Estimates for ideal, clean interfaces

Ca(111) on LiNbO3(11−20) (lithium niobate structure)
functional: ML-estimated r2SCAN+rVV10
remark: this method failed a lab check: a work of adhesion's change between two substrates
work of separation: 1.92 J/m^2

Ti3AlC2 (0001) on a Ru (0001) substrate
functional: ML-estimated r2SCAN+rVV10
work of separation: 5.42 J/m^2